- CsFe2Ni4AgF16 (space group P21): ML-r²SCAN+U d ln μ/d ln V of the magnetic moment μ 0.04
- InRhFeMg (space group F-43m, #216): ML-r2SCAN meta-GGA d ln μ/d ln V of the magnetic moment μ 0.47
- Ga5AgCo4 (space group P4/mmm, #123): ML-r2SCAN meta-GGA d ln μ/d ln V of the magnetic moment μ 2.17
- Ru2Ti4GeN (space group R-3m, #166): ML-r2SCAN meta-GGA d ln μ/d ln V of the magnetic moment μ 5.00